Estimates for ideal, clean interfaces

According to ML-predicted r²SCAN+rVV10, the MoB(110)–V(110) interface (remark: this method has passed no lab check, and failed one on pairs that react) has a work of separation of 5.16 J m-2.
According to ML-predicted r²SCAN+rVV10, BaMoO$_{3}$(110) on a PbTe(110) substrate (remark: this method failed a lab check: work of separation) has a work of separation of 0.69 J m-2.
According to ML-predicted r²SCAN+rVV10, V$_{2}$GaC(0001) on a Mo(110) substrate has a work of separation of 5.83 J m-2.
At the ML-predicted r²SCAN+rVV10 level, PrCd(100) on a NaYS$_{2}$(10-11) substrate (remark: this method failed a lab check: work of separation) shows a work of separation of 1.25 J m-2.